Crystal & Space group & System & Method & Remark & Result \\
\hline
Sn-doped Ag at 900 K & - & - & ML-DFT-r2SCAN & - & free energy of solute segregation to grain boundaries -0.1 eV \\
Zr4NiIr & I422 & (211) surface & ML-r2SCAN+rVV10 & - & surface energy σ 2.1 J m⁻² \\
crystalline Hf3AlC4/HfSiO4 interface, with 2 interfacial O atoms per nm² & - & - & ML-DFT-r2SCAN & a learned potential made the glass & rigid work of separation 2.6 J m⁻² \\
Nb3Ge(100) contact on Ca2Sn(001) & - & - & ML-r2SCAN+rVV10 with HSE06 band edges & this method failed a lab check & barrier height ΦBn 0.5 eV \\
orthorhombic YRuCo & Imma & (101) face & ML-DFT-r2SCAN & - & workfunction 2.7 eV \\
Ge0.6875Si0.3125/Zn0.875Mg0.125S0.5Se0.5 grown on GaAs(001) & - & - & ML-HSE06 + spin-orbit coupling & this method failed a lab check & conduction band offset ΔEc (positive if lower in Si0.3125Ge0.6875) 0.1 eV \\
orthorhombic Ca2Mg3HgSb4 & Cmmm & carbon substituting for antimony & ML-r2SCAN+rVV10 with HSE06 band edges & further charges may be stable & (0/-) acceptor level above the valence band 0.0 eV \\
orthorhombic Pt2SnBi4Te & Pnnm & (010) face & ML-DFT-r2SCAN & - & surface energy σ 0.4 J m⁻² \\